Estimated by a model fitted to DFT

Crystal	Space group	System	Functional	Result
diamond cubic Si	Fd-3m	Ti on Si's site next to interstitial O	estimated HSE06 hybrid DFT	binding energy E_b (Fermi level at the valence band maximum, energy released on pairing) 0.36 eV
beta-gallium(III) oxide	-	pair made of Ga-site Mo and a vanadium interstitial defect	ML-HSE06 hybrid DFT	binding energy E_b (Mo_Ga^+ + vanadium_i^2+ → (Mo_Ga–vanadium_i)^3+, energy released on pairing) -0.69 eV
GaN (gallium nitride)	-	Al–Ni defect pair (Al_Ga–Ni_i)	surrogate HSE06 hybrid DFT	binding energy E_b (Al_Ga^0 + Ni_i^2+ → (Al_Ga–Ni_i)^2+, energy released on pairing) -0.02 eV
α-Al2O3	R-3c	Cd on Al's site next to interstitial Cu	ML-estimated HSE06 hybrid DFT	binding energy E_b (Cd_Al^- + Cu_i^2+ → (Cd_Al–Cu_i)^+, energy released on pairing) 1.07 eV